Estimated by a model fitted to DFT

| Crystal | Symmetry | Case | Method | Remark | ε(+1/0) − Ev [eV] |
|---|---|---|---|---|---|
| zinc-blende gallium(III) phosphide | F-43m, no. 216 | Fe_Ga-S_P complex | ML-DFT-HSE06 | shallow levels aren't counted | 0.27 |